Machine-learning estimates, not calculations

rock-salt magnesium oxide, chlorine interstitial neighboring a boron substitutional on magnesium (Cl_i–B_Mg) / ML-estimated HSE06 hybrid DFT (remark: shallow levels aren't counted) / transition level above valence band (0/-2): 6.32 eV
IGZO in P2/m, niobium substitutional on zinc neighboring a boron substitutional on indium (NbZn–BIn), alloy with ordered site occupancy / ML-HSE06 hybrid DFT (remark: shallow levels aren't counted) / transition level above valence band (+2/+1): 2.63 eV
monoclinic ZrO2 in P21/c, Se on O's site next to interstitial O / surrogate HSE06 hybrid DFT / binding energy (positive if they attract) (Se_O(+2) + O_i(0) → Se_O–O_i(+2)): 1.63 eV
4H-SiC in P63mc, F on C's site next to O on Si's site / ML-estimated HSE06 hybrid DFT / binding energy (positive if they attract) (between neutral defects): 3.73 eV
c-boron nitride, tungsten substitutional on boron neighboring boron on the nitrogen site (WB–BN) / ML-HSE06 hybrid DFT (remark: shallow levels aren't counted) / transition level above valence band (0/-1): 3.95 eV
rutile titanium dioxide in P42/mnm, sodium interstitial neighboring an aluminum substitutional on titanium (Na_i–Al_Ti) / ML-estimated HSE06 hybrid DFT (remark: shallow levels aren't counted) / transition level above valence band (+1/0): 0.35 eV
monoclinic HfO2 in P21/c, Al on Hf's site next to Li on Hf's site / ML-estimated HSE06 hybrid DFT / binding energy (positive if they attract) (Al_Hf(-1) + Li_Hf(-3) → Al_Hf–Li_Hf(-4)): -0.17 eV
diamond cubic Si in Fd-3m, Au on Si's site next to Pd on Si's site / ML-estimated HSE06 hybrid DFT (remark: shallow levels aren't counted) / transition level above valence band (0/-1): 0.6 eV
wurtzite zinc oxide, titanium substitutional on zinc neighboring a carbon substitutional on oxygen (TiZn–CO) / ML-estimated HSE06 hybrid DFT (remark: shallow levels aren't counted) / transition level above valence band (+4/+2): 0 eV
orthorhombic disilicon dinitride oxide, migration of the gallium interstitial, triply positive / ML-predicted r2SCAN meta-GGA / migration barrier: 0.73 eV
zinc-blende gallium arsenide, beryllium substitutional on gallium neighboring arsenic on the gallium site (BeGa–AsGa) / ML-predicted HSE06 hybrid DFT / binding energy (positive if they attract) (As_Ga(+1) + Be_Ga(-1) → As_Ga–Be_Ga(0)): 0.3 eV
rutile GeO2 in P42/mnm, Si on O's site next to Zr on Ge's site / surrogate HSE06 hybrid DFT / binding energy (positive if they attract) (between neutral defects): -0.1 eV
A-lanthanum oxide, iron interstitial neighboring an aluminum substitutional on lanthanum (Fe_i–Al_La) / ML-estimated HSE06 hybrid DFT / binding energy (positive if they attract) (Fermi level at the conduction band's bottom): 0.51 eV
rhombohedral lanthanum aluminate, lithium interstitial neighboring a tungsten substitutional on lanthanum (Li_i–W_La) / surrogate HSE06 hybrid DFT / binding energy (positive if they attract) (W_La(+3) + Li_i(+1) → W_La–Li_i(+4)): 0.03 eV
2H-tungsten disulfide, beryllium substitutional on tungsten neighboring an arsenic substitutional on sulfur (BeW–AsS) / ML-estimated HSE06 hybrid DFT (remark: shallow levels aren't counted) / transition level above valence band (-1/-2): 1.03 eV
θ-alumina, migration of the arsenic interstitial, net charge +5 / ML-r2SCAN meta-GGA / migration barrier: 2.22 eV
alpha-quartz silica in P3221, germanium substitutional on silicon neighboring a calcium substitutional on silicon (GeSi–CaSi) / ML-estimated HSE06 hybrid DFT (remark: shallow levels aren't counted) / transition level above valence band (+1/0): 1.19 eV
CuAu-I ordered In0.5Ga0.5As, silicon substitutional on gallium neighboring a beryllium substitutional on indium (SiGa–BeIn), alloy with ordered site occupancy / ML-HSE06 hybrid DFT / binding energy (positive if they attract) (Be_In(-1) + Si_Ga(+1) → Be_In–Si_Ga(0)): 0.24 eV
fcc gold, diffusion of the Be_Au-V_Au complex / ML-predicted r2SCAN meta-GGA / migration barrier: 0.33 eV
fluorite-type nickel disilicide, diffusion of the Mo_Si-V_Si complex / ML-r2SCAN meta-GGA / migration barrier: 1.95 eV
α-germanium, potassium interstitial neighboring fluorine at a substitutional site (K_i–F_Ge) / ML-HSE06 hybrid DFT / binding energy (positive if they attract) (Fermi level at the conduction band's bottom): 1.31 eV
C in Fd-3m, N on C's site next to interstitial Fe / ML-estimated HSE06 hybrid DFT / binding energy (positive if they attract) (N_C(+1) + Fe_i(+1) → N_C–Fe_i(+2)): -0.47 eV
bixbyite indium oxide, migration of the platinum interstitial, net charge 0 / ML-estimated r2SCAN meta-GGA / migration barrier: 1.45 eV
zinc-blende ZnSe in F-43m, tantalum substitutional on zinc neighboring a chlorine substitutional on selenium (TaZn–ClSe) / ML-predicted HSE06 hybrid DFT (remark: shallow levels aren't counted) / transition level below conduction band (+2/+1): 0.78 eV